compound & theory & remark & per-atom formation energy [eV per atom] \\
\hline
amorphous Mg-Ti-O-N (cation ratio Mg:Ti = 73:27, N/(N+O) = 0.12) & ML-r2SCAN meta-GGA & a learned potential made the glass & -2.7 \\